Estimates for ideal, clean interfaces

ML-r2SCAN+rVV10 predicts that Fe(110) on Ti-ended TiB2(0001) (aluminium diboride structure) (remark: this method has passed no lab check, and failed one on pairs that react) has a work of separation of 5.2 J/m².